Machine-learning estimates, not calculations

ML-r²SCAN+rVV10 run on Ac (100)/Cu (100) interface finished: work of separation = 2.35 J/m²
ML-r²SCAN+rVV10 run on Ti2O (0001)/Nb3Si (110) interface finished: work of separation = 4.61 J/m²